Rough figures, taken from calculations and perturbed at random.

In the approximate r2SCAN+rVV10 with HSE06 band edges description of C2/m SrBi2O4(100) on P6/mmm Li3N(10-10), the band offset VBM(SrBi2O4) − VBM(Li3N) is -1.9 eV.
For the Sn–Ba complex (Sn_Hf–Ba_Hf) in monoclinic hafnium oxide (remark: some electrons of Ba_Hf–Sn_Hf(-4) may be the host's own; the host may rearrange around Ba_Hf–Sn_Hf(-4)), approximate HSE06 gives the (-2/-4) charge transition level below the CBM as 0.72 eV.
Using approximate r2SCAN with HSE06 band edges, we find that the hole Schottky barrier for the Y3Si5/GaAs(110) metal-semiconductor junction (remark: this method failed a lab check: a barrier's change between two contacts on one III–V crystal; this method failed a lab check: a barrier's change between two nitrides or other such compounds on Si or Ge) is 0.76 eV.
The short answer is that the approximate r2SCAN+rVV10 ideal work of separation for NiSb(10-10) on a BeO(10-10) substrate (remark: this method failed a lab check: work of separation) is 0.3 J/m².
The band offset VBM(MgAl2S4) − VBM(GaSe) that approximate r2SCAN+rVV10 with HSE06 band edges assigns to a GaSe/MgAl2S4 heterobilayer (remark: this method failed a lab check: barrier for holes) is about 0.68 eV.
We consider Se in place of As at the interface of In0.25Ga0.75As on GaAs(001) (0.78×10¹⁴ per cm²), for which the approximate r2SCAN interfacial segregation energy relative to bulk GaAs is -0.08 eV.
Turning to the Ba3GeO(010)/rhombohedral LaAlO3(01-12) interface, the approximate r2SCAN+rVV10 with HSE06 band edges band offset VBM(Ba3GeO) − VBM(LaAlO3) amounts to 4.17 eV.
Note on K diffusing interstitially in CdTe (cadmium telluride) (F-43m, No. 216, zinc-blende, charge state +1): three-dimensional migration energy with approximate HSE06 is 0.70 eV.
As for Si on Sc's site in cubic Sc2O3 (Ia-3), the metastable (0/-1) charge transition level below the CBM with approximate HSE06 comes out at about 0.55 eV.
Based on approximate HSE06, the pair binding energy for EF at midgap (isolated defects minus complex) for the S–As complex (S_C–As_Si) in 4H-silicon carbide is estimated at -1.1 eV.
Question: For the Ru(Sc) alloy at 600 K, what is the free energy of solute segregation to grain boundaries in approximate r2SCAN? Answer: about -0.6 eV.
The approximate r2SCAN functional places the free energy of solute segregation to grain boundaries for the Pt(As) alloy at 700 K at about -0.7 eV.
Here the pair binding energy for Ga_Si⁻¹ + Cu_i⁺¹ -> (Ga_Si-Cu_i)⁰ (isolated defects minus complex) for Ga on Si's site next to interstitial Cu in diamond cubic Si (Fd-3m) is given by approximate HSE06 as about 0.5 eV.
